ML estimates for possibly hypothetical materials.

Sc2OS2 (P21/c), temperature: 300 | ML-r²SCAN | direction-averaged phonon thermal conductivity of the isotopically pure crystal at 300 K from the Boltzmann transport equation with r2SCAN: 4.4 W/m-K
Ca3Rb2S4 (No. 72), at 300 K | ML-r2SCAN+rVV10 | isotopically pure κ_ph: 1.39 W/m-K
Ba6LaO12Pt2Sc (No. 167), at 300 K | ML-r²SCAN | isotopically pure κ_ph: 2.57 W/m-K
Nd8O9Se3 (No. 11), at 300 K | ML-r2SCAN+U | isotopically pure κ_ph: 3.5 W/m-K
InAlWO6 (Cmmm) | ML-r²SCAN | direction-averaged phonon thermal conductivity of the isotopically pure crystal at 300 K from the Boltzmann transport equation with r2SCAN: 12.2 W/m-K
CaO6Ru2 (No. 136), at 300 K | ML-r²SCAN | isotopically pure κ_ph: 12.4 W/m-K
Ba7CaPd2O12 (R32), at 300 K | ML-r²SCAN | isotopically pure κ_ph: 2.95 W/m-K
B6CdO18SnSr6 (No. 148), at 300 K | ML-r²SCAN | isotopically pure κ_ph: 1.73 W/m-K
Cs3Bi2ClO4 (P63/mmc), at 300 K | ML-r²SCAN | isotopically pure κ_ph: 1.01 W/m-K
O32PtSn9Sr7Te3 (No. 2) | ML-r²SCAN | direction-averaged phonon thermal conductivity of the isotopically pure crystal at 300 K from the Boltzmann transport equation with r2SCAN: 2.99 W/m-K
RbNaSe (P4/nmm), at 300 K | ML-r2SCAN+rVV10 | isotopically pure κ_ph: 1.84 W/m-K
CaZnAsF (P4/nmm) | ML-r²SCAN | direction-averaged phonon thermal conductivity of the isotopically pure crystal at 300 K from the Boltzmann transport equation with r2SCAN: 3.7 W/m-K
Mg2O4Ti (No. 74) | ML-r²SCAN | direction-averaged phonon thermal conductivity of the isotopically pure crystal at 300 K from the Boltzmann transport equation with r2SCAN: 11.5 W/m-K
CaKNbO4 (No. 2), temperature: 300 | ML-r²SCAN | direction-averaged phonon thermal conductivity of the isotopically pure crystal at 300 K from the Boltzmann transport equation with r2SCAN: 1.41 W/m-K
CaSi6OP8 (Imm2), at 300 K | ML-r²SCAN | isotopically pure κ_ph: 4.4 W/m-K
CsK3Na2Bi2 (P3m1) | ML-r²SCAN | direction-averaged phonon thermal conductivity of the isotopically pure crystal at 300 K from the Boltzmann transport equation with r2SCAN: 0.54 W/m-K
BCu3K4O5 (No. 62), at 300 K | ML-r2SCAN+U | isotopically pure κ_ph: 0.95 W/m-K
SrCa7Pb2Se10 (P-4), at 300 K | ML-r2SCAN+rVV10 | isotopically pure κ_ph: 2.25 W/m-K
Er7AgS8O7 (Pnma), at 300 K | ML-r2SCAN+rVV10 | isotopically pure κ_ph: 2.30 W/m-K
CaCu2O4Sr (No. 123), at 300 K | ML-r2SCAN+U | isotopically pure κ_ph: 6.6 W/m-K
MgNiZrO4 (P4122), at 300 K | ML-r2SCAN+U | isotopically pure κ_ph: 12.8 W/m-K
K2NpPuS4 (No. 10), temperature: 300 | ML-r2SCAN+rVV10 | direction-averaged phonon thermal conductivity of the isotopically pure crystal at 300 K from the Boltzmann transport equation with r2SCAN: 3.8 W/m-K
B4O7Sr (No. 31) | ML-r²SCAN | direction-averaged phonon thermal conductivity of the isotopically pure crystal at 300 K from the Boltzmann transport equation with r2SCAN: 13.5 W/m-K
Ca2P3SbSn2 (No. 5) | ML-r2SCAN+rVV10 | direction-averaged phonon thermal conductivity of the isotopically pure crystal at 300 K from the Boltzmann transport equation with r2SCAN: 1.69 W/m-K